Predictions of a model fitted to DFT for possibly hypothetical materials (not calculations):

Within ML-r2SCAN with HSE06 band edges, B on Si's site in Ag2MgSiSe3S (space group Cm) (remark: further charges may be stable) is found to have a (0/−) acceptor level above the valence band of 0.3 eV.
A S vacancy defect in Rb2SnSeS2 (space group C2/m) was studied in ML-DD-RSH-CAM (remark: further charges may be stable), where its (0/−) acceptor level above the valence band equals 3.7 eV.
A Sb dopant on a Sn site in Sc2SnSe4 (space group Pnma) was studied in ML-r2SCAN+rVV10 with HSE06 band edges (remark: further charges may be stable), where its (0/−) acceptor level above the valence band equals 1.1 eV.
An Al dopant on a Si site in Ba3SiSe5 (space group Pnma) was studied in ML-r2SCAN+rVV10 with HSE06 band edges (remark: further charges may be stable), where its (0/−) acceptor level above the valence band equals 0.5 eV.
An Ag antisite on the Mg site in AgMg2InS4 (space group I-42m) was studied in ML-r2SCAN with HSE06 band edges (remark: further charges may be stable), where its (0/−) acceptor level above the valence band equals 1.1 eV.
Within ML-r2SCAN+rVV10 with HSE06 band edges, a N dopant on a S site in GaS (space group P-6m2) (remark: further charges may be stable) is found to have a (0/−) acceptor level above the valence band of 0.6 eV.
A H vacancy defect in (H3O)LiSeO4 (space group Pna2_1) was studied in ML-DFT-HSE06 (remark: further charges may be stable), where its (0/−) acceptor level above the valence band equals 1.8 eV.
A N dopant on a Te site in RbAg3TeSe (space group C2/m) was studied in ML-DFT-HSE06 (remark: further charges may be stable), where its (0/−) acceptor level above the valence band equals 0.4 eV.